Surrogate-model predictions (not first-principles results).

## Be6ZnWC3N10 in Cm
ML-r2SCAN results
total (electronic + ionic) dielectric constant: 10.0

## (111)-oriented AuRh surface in Pm-3m
ML-r2SCAN results
surface energy γ: 1.50 J/m^2

## RuAl(110) on BaO-terminated cubic perovskite-type BaZrO3(001)
ML-r²SCAN+rVV10 results
remark: this method failed a lab check
W_sep: 0.87 J/m^2

## ScPd/Si(111) metal-semiconductor junction, with segregated S
ML-r²SCAN with HSE06 band edges results
remark: this method failed a lab check
Schottky barrier height for electrons: 0.33 eV

## Cu3Au(111)/monolayer ZrNCl contact
ML-r²SCAN+rVV10 with HSE06 band edges results
remark: this method failed a lab check
Schottky barrier height for electrons: 0.23 eV

## Bi3Al5Se12 in Ia-3d, Cr(Al) center
ML-HSE06 results
remark: further charges may be stable
(0/-) level relative to the valence band maximum: 0.89 eV

## NbB/Ge(110) metal-semiconductor junction
ML-r2SCAN results
γ_int: 1.46 J/m^2

## Zn0.46Ga0.33In0.12Zr0.09O1.315 glass
ML-r²SCAN+rVV10 results
remark: a learned potential made the glass
density: 5.59 g/cm^3

## Na3Sr2F7 in I4/mmm
ML-r2SCAN results
effective hole mass: 5.5 mₑ

## Pb5Zr3Ti2O15 in Cm, (001) surface, from the bulk band edges
ML-HSE06 results
ionisation energy: 5.55 eV

## BaPd3In in Imma
ML-PBEsol + spin-orbit coupling results
resistivity ρ at 300 K: 28.3 micro-ohm cm

## hexagonal WSe2(0001) contacted by orthorhombic Cu3Ge(100)
ML-r²SCAN+rVV10 with HSE06 band edges results
remark: this method failed a lab check
Schottky barrier height for electrons: 0.65 eV